Predictions of a model fitted to DFT for materials that may not exist (not first-principles results)

Q: What does ML-r2SCAN+rVV10 give for HfNbSe4 (space group C2/m, monoclinic)?
A: The cohesion energy is 5.28 eV/atom.

Task: estimate the ML-r2SCAN+U result for CaV2O4 (space group I41/a, tetragonal).
Answer: largest phonon band gap 6 cm^-1

Task: estimate the ML-r²SCAN result for Ca2Mg3Ta5GaGe5 (space group P-4m2, tetragonal).
Answer: ε″ (interband, 0.5 eV) 26.5

Q: What does ML-r2SCAN+rVV10 give for Fm-3m VN(100) on P-6m2 TaN(11-20)?
A: The Φ(film) − Φ(substrate) is -0.97 eV.

Q: What does ML-r2SCAN shifted to the HSE06 gap give for Ca9Mg3Ge4Te16 (space group C2/m, monoclinic)?
A: The predicted onset energy in excess of the band gap Eg is 0.196 eV.

Task: estimate the ML-r²SCAN result for ScMgPdCu (space group R3m, rhombohedral).
Answer: solar absorptance at zero transmittance 33.3 %

Task: estimate the ML-r²SCAN result for sodalite-type Cd4Al6O12Te.
Answer: maximum g33 over all directions 38 mV m/N

Task: estimate the ML-r²SCAN result for TiHg5 (space group Cmmm, orthorhombic).
Answer: smallest principal value of unscreened ħω_p 3.67 eV

Task: estimate the ML-r²SCAN result for Mo10Ge15Ir14Ag21 (space group C2/m, monoclinic).
Answer: DOS(EF) 0.373 per eV per atom

Q: What does ML-r²SCAN give for LaNiZnGa (space group R3m, rhombohedral)?
A: The electrical resistivity times electron mean free path (ρ·λ) for transport along the best axis is 11.8 ×10⁻¹⁶ Ω m².

Task: estimate the ML-r2SCAN+U shifted to the HSE06 gap result for RbMnBiF6 (space group Imma, orthorhombic).
Answer: ideal solar cell efficiency for a 0.5 μm thick absorber with direct absorption only 0.0 %

Q: What does ML-r²SCAN give for MgNiRuGa (space group Pnma, orthorhombic)?
A: The unscreened free-electron (Drude) plasma energy is 4.49 eV.

Q: What does ML-r²SCAN give for Li3BiPo2 (space group I4132)?
A: The ΘD from the first moment of the phonon DOS is 269 K.

Q: What does ML-r²SCAN give for HgW4As8 (space group R-3m, rhombohedral)?
A: The elastic modulus is 92 GPa.

Task: estimate the ML-r²SCAN result for MgMnHgO4 (space group P4122, tetragonal).
Answer: molecular-field ordering temperature 81 K

Q: What does ML-r²SCAN give for a-Ti57Co23P20 (remark: a learned potential made the glass)?
A: The bond length (mean) is 2.728 Å.